Machine-learning estimates, not calculations

Q: What does surrogate hybrid DFT (HSE06) give for a vacancy of C next to interstitial Li in 3C-SiC [F-43m] (remark: shallow levels aren't counted)?
A: The donor level (+/0) below E<sub>c</sub> is 0.3 eV.